Estimates, from a fitted model

For each compound: ML-estimated band gap E_g [eV]; ML-estimated formation enthalpy [eV per atom]; ML-estimated volume per atom [Å³]; ML-estimated Debye temperature [K]
Ru0.08Ta1.92O5 | 3.61 -2.97 13.24 380
FeMnGe3O8 (P6_3mc, No. 186) | 2.82 -1.90 11.75 470
CuPrTeO | 2.30 -1.97 19.82 230
Ba2MgSe2.76O0.24 | 3.07 -2.09 29.5 220
ZnS0.92Se0.08 | 3.41 -1.04 20.0 340
Ta2P2H6PbS14 (Cc, No. 9) | 2.11 -0.48 20.1 200
Gd0.28Sc1.72Se3 | 1.18 -1.91 23.7 280
CsInZnSe3 | 2.53 -1.02 31.3 160
Zn3MoO6 | 3.15 -1.86 12.07 380
CaAg2SiS4 | 2.28 -0.98 21.0 230
SrPdI4O12 (P1, No. 1) | 1.91 -0.76 15.98 220
Ag2BaSiS4 | 2.40 -1.06 22.8 220
Al1.29Ga0.71O3 | 6.95 -3.05 9.14 800
YCuKS3 | 1.96 -1.58 22.5 280
Co0.47Ni0.53TiO3 (R-3, No. 148) | 2.25 -2.49 10.25 570
CsSn0.21Ge0.79Br3 | 2.33 -1.30 36.5 140
O0.74S0.26 | 7.38 -1.21 13.95 250
Na0.5Si0.1Ge0.9Pb1.75S4 | 2.09 -0.61 24.6 200
Sn0.5Pb0.5O2 | 2.23 -1.41 12.74 400
Sn0.75Te0.45Pb0.25Se0.35S0.2 | 0.35 -0.40 29.1 190
LiSc(SeO3)2 | 5.52 -1.96 13.76 350
Sc0.6Y0.4N | 1.37 -2.07 12.47 720
LaSb0.05BiSe0.95SO | 0.53 -1.85 23.4 220
CsK2As0.75Sb0.25 | 0.93 -0.52 37.6 150